junction between In0.8125Ga0.1875As and Hg0.1875Mg0.8125S0.75Te0.25, coherently strained to (001)-oriented InP; ML-HSE06 with spin–orbit coupling (remark: this method failed a lab check); valence-band edge of the first layer above that of the second layer 1.06 eV
Al0.625Ga0.375As/Al0.75Ga0.25As0.375P0.625 on GaAs(110); ML-HSE06 with spin–orbit coupling (remark: this method failed a lab check); valence-band edge of the first layer above that of the second layer 0.28 eV
junction between Si0.1875Ge0.8125 and Ge0.90625Sn0.09375, coherently strained to (001)-oriented Si0.75Ge0.25; ML-HSE06 with spin–orbit coupling (remark: this method failed a lab check); valence-band edge of the first layer above that of the second layer -0.41 eV
Zn0.25Cd0.75Se/InAs0.75P0.25 on GaP0.25Sb0.75(110); ML-HSE06 with spin–orbit coupling (remark: this method failed a lab check); valence-band edge of the first layer above that of the second layer -0.80 eV
junction between Hg0.625Zn0.375S0.8125Te0.1875 and ZnSe0.875Te0.125, coherently strained to (001)-oriented GaAs; ML-HSE06 with spin–orbit coupling (remark: this method failed a lab check); valence-band edge of the first layer above that of the second layer 0.07 eV
junction between Zn0.0625Cd0.9375Se and AlAs0.875Sb0.125, coherently strained to (001)-oriented GaAs; ML-HSE06 with spin–orbit coupling (remark: this method failed a lab check); valence-band edge of the first layer above that of the second layer -0.50 eV
junction between GaAs0.75Sb0.25 and In0.9375Al0.0625P, coherently strained to (001)-oriented GaAs; ML-HSE06 with spin–orbit coupling (remark: this method failed a lab check); valence-band edge of the first layer above that of the second layer 0.73 eV
In0.5Ga0.5P/Si0.28125Ge0.71875 on GaAs(001); ML-HSE06 with spin–orbit coupling (remark: this method failed a lab check); valence-band edge of the first layer above that of the second layer -0.78 eV
junction between In0.375Ga0.625As and Si0.875Ge0.09375Sn0.03125, coherently strained to (001)-oriented Ge0.9Sn0.1; ML-HSE06 with spin–orbit coupling (remark: this method failed a lab check); valence-band edge of the first layer above that of the second layer -0.07 eV
junction between In0.4375Ga0.5625As and InAs, coherently strained to (001)-oriented InAs; ML-HSE06 with spin–orbit coupling (remark: this method failed a lab check); valence-band edge of the first layer above that of the second layer 0.18 eV
junction between Al0.9375Ga0.0625P and GaAs0.875Sb0.125, coherently strained to (001)-oriented InP; ML-HSE06 with spin–orbit coupling (remark: this method failed a lab check); valence-band edge of the first layer above that of the second layer -0.85 eV
junction between In0.875Al0.125As and AlP, coherently strained to (001)-oriented InP; ML-HSE06 with spin–orbit coupling (remark: this method failed a lab check); valence-band edge of the first layer above that of the second layer 0.66 eV
junction between Al0.625Ga0.375N and In0.375Al0.625N, coherently strained to (0001)-oriented Al0.1875Ga0.8125N; ML-HSE06 with spin–orbit coupling (remark: this method failed a lab check); valence-band edge of the first layer above that of the second layer -0.47 eV
In0.875Ga0.125P/GaAs0.5Sb0.5 on GaSb(001); ML-HSE06 with spin–orbit coupling (remark: this method failed a lab check); valence-band edge of the first layer above that of the second layer -0.62 eV
junction between In0.25Ga0.75Sb and In0.8125Ga0.1875As0.4375Sb0.5625, coherently strained to (001)-oriented In0.25Ga0.75Sb; ML-HSE06 with spin–orbit coupling (remark: this method failed a lab check); valence-band edge of the first layer above that of the second layer 0.18 eV
junction between Al0.9375Ga0.0625As and Zn0.4375Cd0.5625S, coherently strained to (001)-oriented GaAs; ML-HSE06 with spin–orbit coupling (remark: this method failed a lab check); valence-band edge of the first layer above that of the second layer 1.11 eV
AlAs0.75P0.25/Si0.5Ge0.5 on Si0.8125Ge0.1875(110); ML-HSE06 with spin–orbit coupling (remark: this method failed a lab check); valence-band edge of the first layer above that of the second layer -0.82 eV
junction between Al0.9375Ga0.0625N and In0.125Al0.75Ga0.125N, coherently strained to (0001)-oriented GaN; ML-HSE06 with spin–orbit coupling (remark: this method failed a lab check); valence-band edge of the first layer above that of the second layer -0.13 eV
junction between In0.4375Ga0.5625As and In0.75Al0.25As, coherently strained to (110)-oriented In0.625Ga0.375P; ML-HSE06 with spin–orbit coupling (remark: this method failed a lab check); valence-band edge of the first layer above that of the second layer -0.01 eV
In0.6875Al0.3125As/Al0.1875Ga0.8125As0.625P0.375 on GaSb(001); ML-HSE06 with spin–orbit coupling (remark: this method failed a lab check); valence-band edge of the first layer above that of the second layer -0.25 eV
junction between In0.25Ga0.75N and Mg0.375Zn0.625O, coherently strained to (10−10)-oriented ZnO; ML-HSE06 with spin–orbit coupling (remark: this method failed a lab check); valence-band edge of the first layer above that of the second layer 0.46 eV
junction between CdSe and Zn0.3125Cd0.6875Se, coherently strained to (001)-oriented ZnTe; ML-HSE06 with spin–orbit coupling (remark: this method failed a lab check); valence-band edge of the first layer above that of the second layer -0.04 eV
junction between In0.5625Ga0.4375As and In0.25Al0.1875Ga0.5625As0.875Sb0.125, coherently strained to (001)-oriented InP; ML-HSE06 with spin–orbit coupling (remark: this method failed a lab check); valence-band edge of the first layer above that of the second layer -0.07 eV
junction between In0.25Al0.6875Ga0.0625N and Al0.5Ga0.5N, coherently strained to (0001)-oriented ZnO; ML-HSE06 with spin–orbit coupling (remark: this method failed a lab check); valence-band edge of the first layer above that of the second layer 0.01 eV
junction between MgSe and CdS0.5Se0.5, coherently strained to (110)-oriented InP; ML-HSE06 with spin–orbit coupling (remark: this method failed a lab check); valence-band edge of the first layer above that of the second layer -0.66 eV
junction between Al0.5Ga0.5Sb and In0.5Al0.5As0.9375Sb0.0625, coherently strained to (001)-oriented InAs; ML-HSE06 with spin–orbit coupling (remark: this method failed a lab check); valence-band edge of the first layer above that of the second layer 0.48 eV
junction between Al0.8125Ga0.1875As and AlAs0.75P0.25, coherently strained to (001)-oriented GaAs; ML-HSE06 with spin–orbit coupling (remark: this method failed a lab check); valence-band edge of the first layer above that of the second layer 0.21 eV
junction between In0.75Ga0.25As and In0.6875Ga0.3125As0.1875P0.8125, coherently strained to (001)-oriented GaSb; ML-HSE06 with spin–orbit coupling (remark: this method failed a lab check); valence-band edge of the first layer above that of the second layer 0.12 eV
junction between InAs0.875Sb0.125 and In0.375Al0.625As0.4375Sb0.5625, coherently strained to (001)-oriented InP; ML-HSE06 with spin–orbit coupling (remark: this method failed a lab check); valence-band edge of the first layer above that of the second layer -0.02 eV
junction between InAs and In0.125Ga0.875Sb, coherently strained to (001)-oriented In0.625Al0.375As; ML-HSE06 with spin–orbit coupling (remark: this method failed a lab check); valence-band edge of the first layer above that of the second layer -0.74 eV
junction between In0.5Al0.5As0.625Sb0.375 and In0.8125Al0.1875As, coherently strained to (110)-oriented GaSb; ML-HSE06 with spin–orbit coupling (remark: this method failed a lab check); valence-band edge of the first layer above that of the second layer 0.16 eV
junction between Al0.5Ga0.5Sb and In0.3125Ga0.6875As0.3125Sb0.6875, coherently strained to (001)-oriented GaSb; ML-HSE06 with spin–orbit coupling (remark: this method failed a lab check); valence-band edge of the first layer above that of the second layer -0.11 eV